Estimated by a model fitted to DFT

Ga4GeO8(001)/AlF3(01-12) interface / ML-r2SCAN+rVV10 / work of separation 0.9 J/m²
ThSe(100)/TbZn(111) interface / ML-r2SCAN+rVV10 / work of separation 1.7 J/m²